| crystal | symmetry | system | theory | remark | result |
|---|---|---|---|---|---|
| SnVPO6(110) slab | P4_2nm | from the bulk band edges | ML-HSE06 hybrid DFT | - | VBM depth below vacuum 7.33 eV |
| fcc Ag(111) slab | - | - | ML-RPBE | - | DFT (RPBE) adsorption energy for N* 2.50 eV |
| single-layer WSi2N4/NbN (100) | - | - | ML-r2SCAN+rVV10 with HSE06 band edges | this method failed a lab check | n-type SBH 0.07 eV |
| GaIn3O6 | R-3 | - | ML-r2SCAN meta-GGA | - | hole mass 4.2 mₑ |
| YIn3 on GaP(110) | - | - | ML-r2SCAN meta-GGA | - | areal energy density of the interface 0.42 J/m^2 |
| LaS on Cd2SeTe(001) | - | - | ML-r2SCAN meta-GGA | - | areal energy density of the interface -0.40 J/m^2 |
| Sr4Ca12Ir2PdPt(101) slab | I4/mmm | - | ML-r2SCAN meta-GGA | - | surface energy 0.54 J/m^2 |
| ScCu4ZnAl2 | R-3m | - | ML-r2SCAN meta-GGA | - | heat of formation -0.26 eV per atom |
| In2Pt4Zn3 | Cmce | (041) surface | ML-r2SCAN meta-GGA | - | electron work function 4.51 eV |
| Ba3Al3TaSi2Se14 | P321 | - | ML-HSE06 hybrid DFT | - | predicted VBM–CBM gap 2.12 eV |
| Li2Er2B2TeO10 | P21/c | Sn on Li's site | an ML model of the study of a defect (r2SCAN, against HSE06's band edges) | further charges may be stable | defect formation energy E_f (E_F at midgap, most favorable chemical potentials) 2.63 eV |
| Cs2Hg2GeAs10(001) slab | P-1 | from the bulk band edges | ML-r2SCAN+rVV10 | - | VBM depth below vacuum 3.48 eV |
| KNbO3/K0.5Na0.5SbO3 heterojunction, (001) orientation, at the in-plane lattice constant of NdGaO3 | - | - | an ML model of a dielectric-dependent hybrid + SOC | this method failed a lab check | CBO (K0.5Na0.5SbO3 relative to KNbO3) -0.89 eV |
| NbZn5Cu3Pd2Rh | I4/mmm | Cu and Zn on each other's sites, charge: 0 | ML-r2SCAN meta-GGA | - | E_f (close antisite pair) -0.10 eV |
| Au host with In solute at T = 450 K | - | - | ML-r2SCAN meta-GGA | - | ΔG_seg at grain boundaries -0.27 eV |
| Cu (111) bonded to ZnAl2O4 (001) | - | - | ML-r2SCAN+rVV10 | this method failed a lab check | interface separation energy 0.87 J/m^2 |
| Ge0.55Ta0.37Se0.08 glass | - | - | ML-r2SCAN meta-GGA | a learned potential made the glass | static dielectric constant 19.5 |
| ZnO (000-1) contacted by Nb3Rh | - | - | ML-r2SCAN with HSE06 band edges | this method failed a lab check | n-type SBH 0.16 eV |
| MgAl3GeN5 | P2_1 | - | ML-r2SCAN meta-GGA | - | heat of formation -1.26 eV per atom |
| Cu2CdGeO4 | I-42m | - | ML-r2SCAN+rVV10 | - | heat of formation -1.12 eV per atom |
| Na2La3PuCu2O12 | Cmcm | - | ML-r2SCAN+U | - | electron band mass 2.8 mₑ |
| La31C | P4/mmm | - | ML-r2SCAN meta-GGA | - | K_0 23.5 GPa |
| NdLiO2 | I41md | - | ML-r2SCANh | - | ε_s 19.2 |
| Ag2Ti4O9 | P-3c1 | - | ML-r2SCAN meta-GGA | without LO-TO splitting | highest Γ-point phonon frequency 779 cm^-1 |